orthorhombic Ge₂S₃ (space group Fddd)
functional: ML-DFT-r2SCAN
shear modulus G: 9.2 GPa